trigonal Ba24Cu4Ag2Ge3 (barium copper silver germanide) (space group P-3m1), (10-13)-oriented surface
functional: ML-r²SCAN
work function: 2.36 eV

rhombohedral intermetallic ScZr3Ir3 (space group R-3)
functional: ML-r²SCAN
shear modulus: 51 GPa